Estimates, from a fitted model

Columns: ML-estimated forbidden gap [eV]; ML-estimated formation enthalpy per atom [eV/atom]; ML-estimated melting point [K]; ML-estimated bulk modulus [gigapascals]
NdCu0.2Ag0.8S2 (P21/c) = 2.10 -1.5 1500 68
CsSn0.22Ge0.78Br3 = 2.32 -1.3 690 14.6
CoC2S2O2 = 2.83 -0.60 720 20.9
La2Zn0.98Hg0.02S4 = 2.75 -2.0 1700 65
MnNi2SbO6 = 1.82 -1.6 1700 184
DyBSb2O8 = 3.51 -2.4 1600 133
CdHgS2 = 1.60 -0.48 1300 56
Rb2Au(IO3)5 = 2.64 -0.60 660 26.5
LiBi2.85B0.15Cl2O4 = 3.29 -1.5 1000 48.8
Zr0.95Hf0.05S2 = 1.79 -1.8 1700 37.8
La5P2F9 = 2.14 -3.8 1700 85
Hg0.95Ba2Cu0.29Co0.71O4.007 = 1.79 -2.0 1500 75
ScRhSe3 (Pnma, orthorhombic) = 0.55 -1.1 1500 81
PrAsS (Pnma, orthorhombic) = 1.02 -1.7 1900 85
Fe0.3Al0.7Cl3 (R-3, rhombohedral) = 3.08 -1.6 480 13.2
Nb2O2F2.55Cl0.45 = 1.07 -2.8 1400 74
Gd2I4O13 (P212121, orthorhombic) = 4.34 -1.4 1000 48.1
Ba3Al2Si6O18 = 7.07 -3.3 1800 87
CsPbBr2.94Cl0.06 = 2.38 -1.4 800 15.6
lithium tetraselenophosphate = 2.52 -0.9 860 27.4
Rb2Sn0.99Ga0.01Br5.99 = 2.85 -1.4 800 12.3
K3Dy1.63Bi0.37Cl9 = 4.21 -2.3 930 18.5
Ba2.95Sr0.05Sb2O6 = 3.09 -2.4 1400 44.1
CaP2SeO8 = 5.43 -2.3 1000 49.3